# Learned estimates of DFT results

With ML-HSE06, we obtain for ReAlGe (#107) an estimated band gap E_g of 0.59 eV.

Calculations on Li2ZrGeS4 (#10) with ML-HSE06 yield an estimated band gap E_g of 0.60 eV.

Calculations on gallium antimonate (#113) with ML-QSGW yield an estimated band gap E_g of 4.86 eV.

With ML-HSE06, we obtain for VO(SO3) (P21/c) an estimated band gap E_g of 3.37 eV.

Calculations on TlSn5Br12 (#123) with ML-HSE06 yield an estimated band gap E_g of 0.00 eV.

With ML-HSE06, we obtain for LuSb(BO3)2 (#148) an estimated band gap E_g of 4.56 eV.

With ML-HSE06, we obtain for MgPdAg2 (#123) an estimated band gap E_g of 0.00 eV.

With ML-GW (G₀W₀@r2SCAN), we obtain for ordered Zn0.5Cd0.5S (#122) an estimated band gap E_g of 2.89 eV.

Calculations on K4OF2 (#44) with ML-HSE06 yield an estimated band gap E_g of 2.50 eV.

Calculations on CaIn2SiSe6 (#97) with ML-HSE06+D3 yield an estimated band gap E_g of 2.10 eV.

Calculations on Ag4O(SO4) (#82) with ML-DD-r2SCANH with spin-orbit coupling yield an estimated band gap E_g of 2.09 eV.

Calculations on KGa3Bi9Se8 (#38) with ML-HSE06 yield an estimated band gap E_g of 0.00 eV.

Calculations on HfZnCuSn (#216) with ML-HSE06 yield an estimated band gap E_g of 0.00 eV.

With ML-HSE06, we obtain for Zn5Cd5Ge4Mo6N20 (Cmcm) an estimated band gap E_g of 0.73 eV.

Calculations on Zn2GaAg3Te12Au6 (I-42m) with ML-HSE06 yield an estimated band gap E_g of 0.00 eV.

With ML-HSE06, we obtain for Rb3PaS4 (#65) an estimated band gap E_g of 2.58 eV.